Machine-learning estimates, not calculations

P63/mmc Ru(0001)/R-3 SbI3(0001) / ML-predicted r2SCAN+rVV10 (remark: this method failed a lab check: work of separation) / interfacial work of separation 1.3 J/m²
Pm-3n W(100)/Fm-3m Au(111) / ML-predicted r2SCAN+rVV10 / interfacial work of separation 4 J/m²
Pm-3m Cu3Au(111)/P42/mnm MgH2(101) / ML-predicted r2SCAN+rVV10 (remark: this method failed a lab check: work of separation) / interfacial work of separation 1.6 J/m²
Fd-3m YNi2(111)/P63/mmc Cr2AlC(0001) / ML-predicted r2SCAN+rVV10 / interfacial work of separation 3.7 J/m²
Ce(001) on SrHfO3(001) (orthorhombic perovskite structure) / ML-predicted r2SCAN+rVV10 (remark: this method failed a lab check: a work of adhesion's change between two substrates) / interfacial work of separation 1.8 J/m²
Pnnm CuSe2(010)/I41md NbP(103) / ML-predicted r2SCAN+rVV10 / interfacial work of separation 1.1 J/m²
Fd-3m PrMg2(111)/Pm-3m Sc3InN(111) / ML-predicted r2SCAN+rVV10 / interfacial work of separation 2.3 J/m²
P63/mmc AuSn(0001) on P-3m1 CaZn2As2(10-11) / ML-predicted r2SCAN+rVV10 (remark: this method failed a lab check: work of separation) / interfacial work of separation 1.3 J/m²
R-3m As(0001)/P63mc GaN(10-10) / ML-predicted r2SCAN+rVV10 (remark: this method failed a lab check: work of separation) / interfacial work of separation 0.8 J/m²
Fd-3m LiZn(110)/I41/amd Mg2NF(001) / ML-predicted r2SCAN+rVV10 (remark: this method failed a lab check: work of separation) / interfacial work of separation 1 J/m²
Pm-3n W(110)/P-31m Ta2N(10-10) / ML-predicted r2SCAN+rVV10 / interfacial work of separation 4.7 J/m²
P4/mmm CoPt(101)/P3121 Te(10-10) / ML-predicted r2SCAN+rVV10 (remark: this method failed a lab check: work of separation) / interfacial work of separation 1.7 J/m²
Zn(0001) deposited on O-terminated PtCoO2(0001) (delafossite structure) / ML-predicted r2SCAN+rVV10 (remark: this method has passed no lab check, and failed one on pairs that react) / interfacial work of separation 2.7 J/m²
Co(0001) deposited on B-terminated TaB2(0001) (aluminium diboride structure) / ML-predicted r2SCAN+rVV10 (remark: this method has passed no lab check, and failed one on pairs that react) / interfacial work of separation 4.4 J/m²
Ta(110) on GeO2(101) (rutile structure) / ML-predicted r2SCAN+rVV10 (remark: this method failed a lab check: a work of adhesion's change between two substrates) / interfacial work of separation 5 J/m²
Pm-3m HfIr3(110) on I4/mcm TiSb2(112) / ML-predicted r2SCAN+rVV10 / interfacial work of separation 4.1 J/m²
Pna21 ZnCl2(010)/Imma Zn2SnO4(001) [spinel (100)] / ML-predicted r2SCAN+rVV10 / interfacial work of separation 1.2 J/m²
Cmcm SrSn(010)/P-3m1 Ag2BaS2(0001) / ML-predicted r2SCAN+rVV10 (remark: this method failed a lab check: work of separation) / interfacial work of separation 1.1 J/m²
Pm-3m FeCo(110)/Pnma Sn2S3(001) / ML-predicted r2SCAN+rVV10 (remark: this method failed a lab check: work of separation) / interfacial work of separation 1.7 J/m²
P6/mmm ThNi2(10-11)/Pm-3m HfRu(111) / ML-predicted r2SCAN+rVV10 / interfacial work of separation 4.1 J/m²
Fm-3m Ag(100)/I4/mmm In(101) / ML-predicted r2SCAN+rVV10 / interfacial work of separation 1.7 J/m²
P4/mbm Hf3Ge2(100)/P3221 SiO2(10-10) / ML-predicted r2SCAN+rVV10 (remark: this method failed a lab check: work of separation) / interfacial work of separation 3 J/m²
Sc(0001) deposited on Pd2Si(11−21) (Fe2P structure) / ML-predicted r2SCAN+rVV10 (remark: this method has passed no lab check, and failed one on pairs that react) / interfacial work of separation 3.7 J/m²
Cmcm TiSi2(010)/P4/mmm MnPd(110) / ML-predicted r2SCAN+rVV10 / interfacial work of separation 3.3 J/m²